Machine-learning estimates, not calculations

* Fm-3m CaSe(100) on P63/mmc YCuO2(11-22): ML-estimated r2SCAN+rVV10 ideal work of separation (W_sep) 0.88 J/m^2
* CoCr2O4(100) [Fd-3m] grown on PrScO3(100) [Pnma]: ML-estimated r2SCAN+rVV10 ideal work of separation (W_sep) 2.39 J/m^2
* Al(110) [Fm-3m] grown on AlF3(01-12) [R-3c]: ML-estimated r2SCAN+rVV10 (remark: this method failed a lab check: work of separation) ideal work of separation (W_sep) 0.42 J/m^2
* Pm-3m TlCl(100) on R-3m RbNdO2(0001): ML-estimated r2SCAN+rVV10 ideal work of separation (W_sep) 0.44 J/m^2
* YH2(110) [Fm-3m] grown on BN(110) [F-43m]: ML-estimated r2SCAN+rVV10 (remark: this method failed a lab check: work of separation) ideal work of separation (W_sep) 1.92 J/m^2
* Cu(111)/VSi2(0001) interface: ML-estimated r2SCAN+rVV10 (remark: this method has passed no lab check, and failed one on pairs that react) separation work 3.22 J/m^2
* P-3m1 CaO2H2(0001) on R-3m NaRhO2(0001): ML-estimated r2SCAN+rVV10 ideal work of separation (W_sep) 0.8 J/m^2
* Co2AlSi2(0001) [P-3m1] grown on TaAs(103) [I41md]: ML-estimated r2SCAN+rVV10 ideal work of separation (W_sep) 1.94 J/m^2